Estimates, from a fitted model

# ML-estimated E_g [eV]
BaNdSn2Se0.12S5.88, 1.45
orthorhombic CaHo2NiO5 (space group No. 71), 2.73
Zn3PO5F, 5.53
KSnAsS4, 2.11
Zn0.96Ca0.04O, 3.28
Sn0.8969Ge0.0997Te, 0.26
Na4C5Au2O15, 2.92
Mn0.28O2Sn0.72, 2.57